README: all listed values are machine-learned estimates of what the stated method would give and should not be cited as calculations or measurements. Some random noise has been added.

The value we adopt for the surrogate HSE06 defect-defect binding energy of the nearest-neighbour pair of a single Cl adatom and one As atom in place of a host S atom in monolayer MoS2 (remark: all defects neutral) is 2.02 eV.
The surrogate r2SCAN number for the best-site segregation energy (interface minus semiconductor interior) of the Lu/SiGe(110) interface with the Zr interstitial (remark: an idealized interface) is -2.0 eV.
Note that the surrogate HSE06 pair binding energy (energy of the isolated neutral defects minus that of the neutral pair) for the Ti_W substitutional defect immediately neighbouring substitutional O on the S site in WS2 (P63/mmc) is 0.4 eV.
For the Cu(001)/shcherbinaite-type V2O5(001) interface after the addition of 0.45 ML of Ti (remark: this method failed a lab check: a work of adhesion's change between two substrates), the work of adhesion (energy per area to part the interface into relaxed surfaces, leaving the impurity where the energy is lower) expected from surrogate r2SCAN+rVV10 is about 1.9 J/m².
This section concerns Cu(111) on baddeleyite-type HfO2(-111) with 0.50 ML of F trapped beneath the film (remark: not checked against measurements), whose impurity-modified work of separation in surrogate r2SCAN is about 1.1 J/m2.
We report the surrogate HSE06 neutral complex binding energy for a pair of adjacent defects in Hf0.5Zr0.5O2 in hafnia's polar orthorhombic form, with Hf and Zr in alternate (001) planes comprising Be substituting for Zr and one H atom in an interstitial position as about 5.2 eV.
The dopant segregation energy (best interface site relative to the semiconductor interior, negative if the interface is preferred) obtained with surrogate r2SCAN for Be substituting for Ge at the Mo3Ge (A15)/Ge(001) interface (remark: an idealized interface) is about -0.37 eV.
The value we adopt for the surrogate r2SCAN solute segregation energy (energy with the dopant at its preferred interface site less that with it in the semiconductor) of an extra Al atom between lattice sites at the boundary between Ge(111) and a film of PtGe2 (remark: an idealized interface) is about -2.7 eV.
At the surrogate r2SCAN+rVV10 level, the work of separation for the Ir(001)/RuO2(110) (rutile structure) stack with Mn at an areal density of 11.5 nm^-2 between the layers (remark: this method has passed no lab check, and failed one on pairs that react) is about 4.30 J/m2.
The entry for the nearest-neighbour configuration of the Nb interstitial and Re on the Al sublattice in Al2O3 (C2/m) records the surrogate HSE06 pair binding strength (energy by which the neutral pair lies below its separate neutral constituents) as 4.1 eV.
The table lists the surrogate r2SCAN work of separation for the Pd(111)/wurtzite-type ZnO(11-20) stack with 4.6 Cl atoms per square nanometre between the layers (remark: not checked against measurements) as about 0.2 J/m2.
For Se at a site normally held by Si at the buried interface of Yb3Si5-covered SiGe(001) (remark: an idealized interface), the surrogate r2SCAN segregation energy per dopant atom is about -2.84 eV.
Checked the surrogate r2SCAN energy of segregation (dopant at the optimal interface site minus dopant in the semiconductor) for the Pt2Ge/Ge(001) heterointerface hosting Se occupying one Ge site (remark: an idealized interface) and got -1.7 eV.
With the surrogate HSE06 functional, the defect binding energy (pair and separate parts all uncharged, positive means bound) for a defect pair in rutile TiO2 with a single As atom replacing O next to the La_Ti substitutional defect works out to 1.0 eV.
